Properties predicted by machine learning for possibly hypothetical materials (not simulated directly).

Bi₅O₆HBr₄ (P2₁/m)
functional: ML-G₀W₀@HSE06 with spin-orbit coupling
estimated energy gap: 3.6 eV

GaNb₃Mn₄Ti (R3)
functional: ML-DFT-HSE06
estimated energy gap: 0.0 eV